RhSi in I41md, (102) surface by ML-r²SCAN → surface energy γ 1.61 J/m²
Cs5AuO2(CO3) in Pmm2 by ML-HSE → high-frequency dielectric constant ε∞ 2.88